| Compound | Symmetry | Theory | Remark | Result |
|---|---|---|---|---|
| K3Na10Zr6GaSe20 | C2 | ML-hybrid DFT (HSE06) | - | predicted energy band gap 2.16 eV |
| Cs2Mg6Si2W3O20 | P1 | ML-DD-r2SCANH | - | predicted energy band gap 6.71 eV |
| CrB (010) on a NbRuSb (110) substrate | - | ML-r2SCAN+rVV10 | this method failed a lab check | separation work 3.93 J m-2 |
| VTaSiO7 | Pbcn | ML-DFT (r2SCAN) | - | high-frequency dielectric constant 3.93 |